Estimated by a model fitted to DFT

P4/nmm SrHCl(001) on Pm-3m SrZrO3(100) was studied in estimated r2SCAN+rVV10, where its work of separation per unit area equals 0.77 J/m2.
a DyH$_{2}$ (111) [Fm$\bar{3}$m]/Zn (0001) [P6$_{3}$/mmc] junction was studied in estimated r2SCAN+rVV10, where its work of separation per unit area equals 1.45 J/m2.
a TaN (11$\bar{2}$0) [P$\bar{6}$2m]/ErSb (100) [Fm$\bar{3}$m] junction was studied in estimated r2SCAN+rVV10, where its work of separation per unit area equals 1.35 J/m2.
Fm-3m KCl(100) on Pnma PbBr2(100) was studied in estimated r2SCAN+rVV10, where its work of separation per unit area equals 0.18 J/m2.
a Pt$_{3}$Ge$_{2}$ (101) [Pnma]/SnTe (111) [Fm$\bar{3}$m] junction was studied in estimated r2SCAN+rVV10 (remark: this method failed a lab check: work of separation), where its work of separation per unit area equals 0.96 J/m2.
Within estimated r2SCAN+rVV10, I41/amd Mo2N(100) on Cmcm VB(111) is found to have a work of separation per unit area of 4.3 J/m2.
Within estimated r2SCAN+rVV10, a BaMoO$_{3}$ (110) [Pm$\bar{3}$m]/BaPdS$_{2}$ (110) [Cmcm] junction (remark: this method failed a lab check: work of separation) is found to have a work of separation per unit area of 0.79 J/m2.
R-3m B13C2(01-12) on Pnnm NiSb2(010) was studied in estimated r2SCAN+rVV10, where its work of separation per unit area equals 2.45 J/m2.
a LuPd (110) [Pm$\bar{3}$m]/C (110) [Fd$\bar{3}$m] junction was studied in estimated r2SCAN+rVV10 (remark: this method failed a lab check: work of separation), where its work of separation per unit area equals 3.7 J/m2.
Within estimated r2SCAN+rVV10, a LaRu$_{2}$ (111) [Fd$\bar{3}$m]/Rb$_{2}$Te (111) [Fm$\bar{3}$m] junction (remark: this method failed a lab check: work of separation) is found to have a work of separation per unit area of 0.48 J/m2.
a Mo$_{5}$Si$_{3}$ (110) [I4/mcm]/BaSnO$_{3}$ (110) [Pm$\bar{3}$m] junction was studied in estimated r2SCAN+rVV10 (remark: this method failed a lab check: work of separation), where its work of separation per unit area equals 2.66 J/m2.
an YbIn (100) [Pm$\bar{3}$m]/SrNb$_{4}$O$_{6}$ (001) [P4/mmm] junction was studied in estimated r2SCAN+rVV10, where its work of separation per unit area equals 1.82 J/m2.
a NbSb$_{2}$ (20$\bar{1}$) [C2/m]/VB (010) [Cmcm] junction was studied in estimated r2SCAN+rVV10, where its work of separation per unit area equals 3.06 J/m2.
Within estimated r2SCAN+rVV10, Im-3m Mo(110) on Cmce CoGe2(111) is found to have a work of separation per unit area of 3.61 J/m2.
Within estimated r2SCAN+rVV10, a HfS$_{3}$ (001) [P2$_{1}$/m]/CuBSe$_{2}$ (101) [I$\bar{4}$2d] junction is found to have a work of separation per unit area of 0.43 J/m2.
Within estimated r2SCAN+rVV10, an YNi$_{2}$ (111) [Fd$\bar{3}$m]/CoGa$_{3}$ (001) [P4$_{2}$/mnm] junction is found to have a work of separation per unit area of 3.5 J/m2.
P63mc MgTe(10-10) on I4/mmm Ba2ZnN2(101) was studied in estimated r2SCAN+rVV10, where its work of separation per unit area equals 0.59 J/m2.
Within estimated r2SCAN+rVV10, a BiGaO$_{3}$ (100) [Pcca]/Ca$_{2}$Si (001) [Pnma] junction is found to have a work of separation per unit area of 1.54 J/m2.
an In (001) [I4/mmm]/Pt (100) [Fm$\bar{3}$m] junction was studied in estimated r2SCAN+rVV10, where its work of separation per unit area equals 3.82 J/m2.
a NiTe$_{2}$ (0001) [P$\bar{3}$m1]/MgBe$_{2}$N$_{2}$ (0001) [P$\bar{3}$m1] junction was studied in estimated r2SCAN+rVV10 (remark: this method failed a lab check: work of separation), where its work of separation per unit area equals 0.38 J/m2.
Within estimated r2SCAN+rVV10, a ZrSi$_{2}$ (001) [Cmcm]/TbMg (110) [Pm$\bar{3}$m] junction is found to have a work of separation per unit area of 2.32 J/m2.
Within estimated r2SCAN+rVV10, an YSi$_{2}$ (001) [I4$_{1}$/amd]/InSb (110) [F$\bar{4}$3m] junction (remark: this method failed a lab check: work of separation) is found to have a work of separation per unit area of 0.78 J/m2.
an As$_{2}$Se$_{3}$ (010) [P2$_{1}$/c]/InGaAs$_{2}$ (100) [P$\bar{4}$m2] [zincblende (110)] junction was studied in estimated r2SCAN+rVV10, where its work of separation per unit area equals 0.4 J/m2.
an YPt$_{2}$ (111) [Fd$\bar{3}$m]/Si$_{2}$N$_{2}$O (110) [Cmc2$_{1}$] junction was studied in estimated r2SCAN+rVV10 (remark: this method failed a lab check: work of separation), where its work of separation per unit area equals 3.13 J/m2.